Values estimated by a neural network for materials that may not exist

| Crystal | Space group | Case | Method | Remark | Result |
|---|---|---|---|---|---|
| I4/mmm Ba2SnO4(001) on I-42d CdSiP2(100) | - | - | ML-r2SCAN+rVV10 | this method failed a lab check | ideal work of separation (W_sep) 0.6 J/m^2 |
| Ga2Mg2SeS4 | #166 | at 300 K | ML-r2SCAN+rVV10 | - | isotopically pure lattice thermal conductivity 11 W/mK |
| In0.4375Ga0.5625As0.6875P0.3125/ZnS0.375Se0.3125Te0.3125 heterojunction, coherently strained to (110)-oriented Ge | - | - | ML-HSE06 + SOC | this method failed a lab check | barrier height for holes going from In0.4375Ga0.5625As0.6875P0.3125 to ZnS0.375Se0.3125Te0.3125 0.6 eV |
| amorphous Zr33Te25Ti23P19 oxide | - | - | ML-r2SCAN with HSE06's shift | a learned potential made the glass; this method failed a lab check | predicted Eg (Tauc) 4.0 eV |
| PdGa5/Si(100) | - | - | ML-r2SCAN | - | energy per unit interface area 0.7 J/m^2 |
| barium tin oxide (BaSnO2) | #57 | N_{O} center | ML-HSE06 | further charges may be stable | (+/0) level relative to the valence band maximum 0.5 eV |
| lithium magnesium indium telluride (LiMgInTe3) | #122 | - | ML-HSE06 | - | predicted electronic band gap 2.5 eV |
| Sr0.5Ca0.5SnO3/PbTiO3 on SrTiO3(001) | - | - | an ML model of a dielectric-dependent hybrid + SOC | this method failed a lab check | barrier height for electrons going from Sr0.5Ca0.5SnO3 to PbTiO3 -0.7 eV |